1. LaNi gate on ZrO2: ML-DFT (r2SCAN) (remark: a learned potential made the glass) W_sep (unrelaxed) 3.38 J m⁻²
2. monolayer PtS2 on HfSiS: ML-r2SCAN+rVV10 W_ad (unrelaxed) 0.28 J m⁻²
3. Os2CoAl (Fm-3m), (110) surface: ML-DFT (PBEsol) surface formation energy 2.72 J m⁻²
4. lanthanum (La) (No. 194), Cu at infinite dilution: ML-DFT (r2SCAN) enthalpy of dissolution of the solute from its elemental form 0.44 eV